Q: What does ML-DFT (r2SCAN) give for ThN (P6₃/mmc)?
A: The resistivity ρ at 300 K is 25.8 μΩ-cm.

Q: What does ML-DFT (r2SCAN) give for Sc₃Cu₆Ni₄BP₇ (Cmmm)?
A: The resistivity ρ at 300 K is 36.6 μΩ-cm.

Task: estimate the ML-DFT (PBEsol) result for Sc₂BiSe (R3̄m).
Answer: resistivity ρ at 300 K 36.9 μΩ-cm

Q: What does ML-DFT (r2SCAN) give for Ga₆Ag₃Ir₄Au₃ (C2/c)?
A: The resistivity ρ at 300 K is 27.5 μΩ-cm.